A fitted model's guesses (not first-principles results)

* film of Pd(111) on CoSi₂(110): ML-r²SCAN+rVV10 (remark: this method failed a lab check) work of separation 4.3 J m-2
* sodium zinc arsenate (NaZnAsO₄) (space group P6₃, No. 173), (101̄0) surface, from the bulk band edges: ML-r²SCAN VBM depth below vacuum 7.4 eV
* Ba₃Pt₇Ag₈ (space group Pbam, No. 55): ML-r²SCAN formation energy per atom -0.4 eV per atom
* amorphous Zn51W30Ge19 oxide: ML-r²SCAN+rVV10 (remark: a learned potential made the glass) density 5.7 g/cm³
* PdSn contact on AlGaN₂(0001): ML-r²SCAN with HSE06 band edges (remark: this method failed a lab check) φ_Bn 1.7 eV
* film of Re(0001) on MgAl₂O₄(001): ML-r²SCAN+rVV10 with HSE06 band edges φ_Bn 3.3 eV
* CaIrTe3 (space group R-3m): ML-r²SCAN+rVV10 formation energy per atom -0.7 eV per atom
* (0001)-oriented TlSnSb surface (space group P3m1, No. 156): ML-r²SCAN+rVV10 specific surface energy 0.4 J m-2
* Li25CaBi9 (space group P63/mcm), Li migration by the interstitial mechanism, charge: 3, path: the easiest: ML-HSE06 on a learned potential's paths activation energy for migration 0.4 eV
* CeMgZr₃Sc₆Pb (space group Cmcm, No. 63): ML-r²SCAN bulk modulus 62 GPa
* Sc3GaN (space group Pm-3m): ML-r²SCAN ρ(300 K) 22 μΩ cm
* ZrN(100) (Fm3̄m) grown on LaMg(111) (Pm3̄m): ML-r²SCAN+rVV10 (remark: this method failed a lab check) work of separation 1.7 J m-2